Rough figures, taken from calculations and perturbed at random

When the silicon–boron complex (Si_i–B_Si) in Si is calculated with approximate hybrid DFT (HSE06), the complex binding energy for (B_Si-Si_i)[+1] from B_Si[-1] + Si_i[+2] (positive if bound) is 1.22 eV.

When the vacancy–sulfur complex (VIn–SP) in InP is calculated with approximate hybrid DFT (HSE06) (remark: S_P–v_In(+1) can rearrange into a lower defect; S_P–v_In can rearrange into a lower defect; v_In(0) can rearrange into a lower defect; the host may rearrange around v_In(0); v_In can rearrange into a lower defect), the complex binding energy for (S_P-V_In)[+1] from S_P[+1] + V_In[0] (positive if bound) is 0.16 eV.

We ran approximate hybrid DFT (HSE06) on S on C's site next to Si on C's site in C in Fd-3m and found that its complex binding energy for (S_C-Si_C)[-1] from S_C[-1] + Si_C[0] (positive if bound) is 0.21 eV.

When the vacancy–tungsten complex (VO–WHf) in monoclinic HfO2 is calculated with approximate hybrid DFT (HSE06), the complex binding energy for (W_Hf-V_O)[+3] from W_Hf[+1] + V_O[+2] (positive if bound) is 0.32 eV.

We ran approximate hybrid DFT (HSE06) on Al on Ga's site next to Si on Ga's site in wurtzite GaN in P63mc and found that its complex binding energy for neutral defects (positive if bound) is -0.1 eV.

We ran approximate hybrid DFT (HSE06) on the oxygen–lithium complex (ON–LiAl) in AlN and found that its complex binding energy for (Li_Al-O_N)[+1] from Li_Al[0] + O_N[+1] (positive if bound) is 1.15 eV.

We ran approximate hybrid DFT (HSE06) on substitutional vanadium on the silicon site adjacent to substitutional beryllium on the silicon site in 4H-SiC and found that its complex binding energy for Fermi level at the valence band maximum (positive if bound) is 0.48 eV.

When the phosphorus–arsenic complex (PGe–AsGe) in Ge is calculated with approximate hybrid DFT (HSE06), the complex binding energy for (As_Ge-P_Ge)[+2] from As_Ge[+1] + P_Ge[+1] (positive if bound) is -0.03 eV.